Estimated by a model fitted to DFT

- Cmc21 Ge2ON2(100) on Fm-3m NaCl(110): surrogate r2SCAN+rVV10 W_sep 1.3 J m⁻²
- rhombohedral RbLaSe2(10-14) deposited on chalcopyrite CuInTe2(110): surrogate r2SCAN+rVV10 W_sep 0.4 J m⁻²
- film of Ti(0001) on C(0001) (graphite structure): surrogate r2SCAN+rVV10 (remark: this method failed its lab check) W_sep 1.8 J m⁻²
- monoclinic YTaO4(001) deposited on cubic K2Pt(110): surrogate r2SCAN+rVV10 W_sep 0.8 J m⁻²